{"formula": "BaAgAu2Ge (barium silver gold germanide)", "sg": "Immm", "xc": "ML-r²SCAN", "incompressibility [GPa]": 68}
{"formula": "LaAg2SbSe4", "sg": "P2/m", "xc": "ML-r²SCAN", "effective hole mass [m_0]": 0.272}
{"formula": "amorphous Ti70B20Al10 oxide", "xc": "ML-r2SCAN with HSE06's shift", "remark": "a learned potential made the glass; this method failed a lab check", "predicted E_Tauc [eV]": 4.07}
{"formula": "LaSm3S6 (lanthanum samarium sulfide)", "sg": "P21/m", "case": "T = 300 K", "xc": "ML-r²SCAN", "phonon thermal conductivity of the isotopically pure crystal [W/m·K]": 3.12}
{"formula": "intermetallic VAu4 (100) surface", "sg": "I4/m", "xc": "ML-r²SCAN", "WF [eV]": 4.76}
{"formula": "Fm-3m Ir(100) on I-42m Cu2ZnGeSe4(001)", "xc": "ML-r2SCAN+rVV10", "remark": "this method failed a lab check", "interface separation energy [J/m²]": 2.16}
{"formula": "intermetallic Sc4IrGa12 (211) surface", "sg": "Im-3m", "xc": "ML-RPBE", "RPBE-calculated adsorption energy E_ads for OH [eV]": -1.20}
{"formula": "amorphous Si25.7Te4.3Ge3.3O66.7", "xc": "ML-r²SCAN", "remark": "a learned potential made the glass", "low-frequency dielectric constant": 4.89}